All values below are estimates from a machine-learned model of what the named method would give, not calculations or measurements. Some random noise has been added.

The relaxed separation work obtained with ML-r2SCAN+rVV10 for an interface holding C at a dose of 1.0e15 cm^-2 between Ag(001) and SnO2(101) (rutile structure) (remark: this method failed a lab check: a work of adhesion's change between two substrates) is 0.9 J/m2.
For a system consisting of the V(110)/NaF(001) (rock salt structure) boundary decorated with an amount of F equivalent to 0.10 ML (remark: this method failed a lab check: a work of adhesion's change between two substrates), the ML-r2SCAN+rVV10 relaxed separation energy per unit area is about 0.6 J/m².
Method: ML-r2SCAN+rVV10; property: film-substrate work of separation (including relaxation, with the impurity remaining on the surface where it is more stable); structure: Rh(001)/Al2O3(0001) (corundum structure) with an amount of H equivalent to 0.13 ML between film and substrate (remark: this method failed a lab check: a work of adhesion's change between two substrates); value: 1.7 J/m2.
Going by ML-r2SCAN, the interface segregation energy (referenced to the dopant inside the semiconductor, negative if the best interface site attracts it) for B occupying one Si site at the buried interface of Re-covered Si(111) (remark: an idealized interface) should be about -0.4 eV.
This section concerns silicon with an interstitial Hf atom sitting right next to H on a host lattice site, whose neutral-pair binding energy in ML-HSE06 is 3.08 eV.
The relaxed film-substrate work of separation for La(001) on wurtzite-type GaN(11-20) with B at an areal density of 7.9 nm^-2 where the two meet (remark: not checked against measurements), according to ML-r2SCAN, is 1.63 J/m².
Here the work of separation after relaxation for Mg-ended KMgF3(001) (cubic perovskite structure) covered first with Mn at a dose of 6.4e14 cm^-2 and then with Al(001) (remark: not checked against measurements) is given by ML-r2SCAN as 0.51 J/m2.
The value we adopt for the ML-r2SCAN+rVV10 relaxed adhesion energy (work per area to split the interface, minimized over which surface keeps the impurity) of Co(0001) on B-type pentoxide-type Ta2O5(100) with 10.0 Zr atoms per square nanometre between them (remark: this method failed a lab check: a work of adhesion's change between two substrates) is about 2.5 J/m².
Note on the C-on-Zn substitution in the first coordination shell of an empty Zn lattice site in ZnO: neutral-pair binding energy (positive when the pair is more stable than its separate neutral parts) with ML-HSE06 is 3.9 eV.
In this work, the binding energy (neutral pair relative to its separate neutral parts, positive if bound) for a defect pair in BeO with an interstitial Na atom next to a single Cu interstitial at the ML-HSE06 level is 1.9 eV.
